# Machine-learning estimates for real and hypothetical materials

[ML-DFT-HSE06] tetragonal Mg₂SrWN₄ (I-42m, No. 121): electronic polarisability = 15.3 Å³ per formula unit
[ML-DFT-HSE06] orthorhombic BaZnNiO₃ (Pmmn, No. 59): electronic polarisability = 10.0 Å³ per formula unit
[ML-DFT-HSE06] Mg2ZrO4 (P-4m2): electronic polarisability = 8.7 Å³ per formula unit
[ML-DFT-r2SCAN] MgF2 (Fm-3m): electronic polarisability = 2.49 Å³ per formula unit